# Approximate values from a learned model (not calculations)

an ML model of a dielectric-dependent hybrid + spin-orbit coupling predicts that the PbTiO3/NaTa0.25Sb0.75O3 interface on NdGaO3(001) (remark: this method failed a lab check) has a valence band offset E_v(PbTiO3) − E_v(NaTa0.25Sb0.75O3) of 2.06 eV.
ML-r2SCAN+rVV10 gives monolayer GaTe on Ga(010) an unrelaxed W_sep of 0.41 J m-2.
ML-r2SCAN+rVV10 with HSE06 band edges predicts that a rhombohedral Sb2Te3(0001)/orthorhombic KO(010) junction has a valence band offset E_v(Sb2Te3) − E_v(KO) of 0.49 eV.
ML-r2SCAN+rVV10 with HSE06 band edges predicts that single-layer MoS2 on an AuAl2(111) electrode (remark: this method failed a lab check) has an n-type Schottky barrier of 0.49 eV.
ML-r2SCAN+rVV10 predicts that Al and Cd on each other's sites in AlCdInBSe3 (space group Cmmm) (charge: 0) has an E_f (close antisite pair) of 1.27 eV.
ML-r²SCAN predicts that Sc6Ta2C(10-1) surface (space group C2/c) has a work function φ of 3.25 eV.
ML-HSE06 + spin-orbit coupling predicts that In0.25Ga0.75As0.75Sb0.25/GaAs0.5625P0.4375 on In0.5625Al0.4375P(001) (remark: this method failed a lab check) has a valence band offset E_v(In0.25Ga0.75As0.75Sb0.25) − E_v(GaAs0.5625P0.4375) of 0.51 eV.
ML-r²SCAN gives HfSc2Ga3Ni (space group Cm) a bulk modulus of 109 GPa.
ML-r2SCAN+rVV10 predicts that NbSn4 (space group P4/nbm) has a bulk modulus of 71 GPa.
ML-r2SCAN+rVV10 with HSE06 band edges predicts that single-layer BiOCl on a graphite electrode (remark: this method failed a lab check) has an n-type Schottky barrier of -0.01 eV.
ML-r2SCAN with HSE06 band edges gives a Bi-on-Na antisite defect (Bi_Na) in Na4BiIn3S8 (space group R-3m) (at the defect's most favorable μ limit) (remark: further charges may be stable) a defect formation energy at mid-gap of -0.38 eV.
ML-r²SCAN predicts that In2W2O5(10-1) surface (space group P21/c) has a work function φ of 4.01 eV.
ML-r2SCAN+rVV10 gives the (10-14) surface of Y2InO (space group R-3m) a surface energy σ of 1.09 J m-2.
ML-r²SCAN gives Zr in Mo at 600 K a free energy change per solute atom on segregation from the bulk to grain boundaries of -0.62 eV.
an ML model of a dielectric-dependent hybrid + spin-orbit coupling predicts that the BiScO3/LaGa0.5Sc0.5O3 interface on BaSnO3(001) (remark: this method failed a lab check) has a valence band offset E_v(BiScO3) − E_v(LaGa0.5Sc0.5O3) of 0.66 eV.
ML-r²SCAN gives the Sc3RuC4/BeTe(001) interface an interfacial energy σ of -0.12 J m-2.
ML-r²SCAN gives CsLi6MnCr3S7 (space group P21) an effective mass (holes) of 9.6 m_e.
ML-HSE06+D3 gives YAlTeS2 (space group P-3m1) a formation energy per atom of -1.51 eV atom⁻¹.
ML-r²SCAN gives Cr3Nb on amorphous SiO2 (remark: a learned potential made the glass; this method failed a lab check) a metal gate effective work function of 3.94 eV.
ML-HSE06 + spin-orbit coupling predicts that Si0.34375Ge0.65625/Si0.5Ge0.5 on GaAs(110) (remark: this method failed a lab check) has a conduction band offset E_c(Si0.5Ge0.5) − E_c(Si0.34375Ge0.65625) of -0.09 eV.
ML-HSE gives CaTeO4 (space group I41/a) an estimated energy band gap of 4.18 eV.
ML-r²SCAN gives SbSr in contact with Al2O3 (remark: a learned potential made the glass) a rigid work of separation of 1.51 J m-2.
ML-r²SCAN predicts that Sr6In9Si5C9 (space group C2) has a formation energy per atom of -0.31 eV atom⁻¹.
ML-r²SCAN predicts that Mg3Be10P10 (space group P2/m) has an estimated energy band gap of 0.55 eV.